Calculated results with some random noise added

compound	symmetry	system	theory	remark	result
diamond cubic Si	-	interstitial Co atom adjacent to substitutional C on the Si site	approximate HSE06	-	pair binding energy (C_Si(0) + Co_i(+1) → C_Si–Co_i(+1)) -0.17 eV
zinc-blende GaAs	F-43m	H atom at an interstitial site beside a vacant As site	approximate HSE06	v_As–H_i can rearrange into a lower defect; v_As can rearrange into a lower defect	binding energy (positive if they attract) (v_As(+1) + H_i(+1) → v_As–H_i(+2)) 1.48 eV
YOF	R-3m	mobile interstitial Zr [+2], rhombohedral, unpaired electrons: 2	approximate HSE06	In r2SCAN the search met a form with two or more host atoms on other elements' sites, 4.4 eV under the path's top; If the spin changes on the way, to 0 unpaired electrons, the barrier in r2SCAN could be as low as 4.44 eV; If the spin changes on the way, to 0 unpaired electrons, the barrier in HSE06 could be as low as 4.43 eV	diffusion barrier (within the (0 0 1) plane) 4.41 eV
wurtzite BeO	-	substitutional B on the Be site next to a vacant O site	approximate HSE06	B_Be–v_O can rearrange into a lower defect	transition level above valence band (+1/-1) 6.48 eV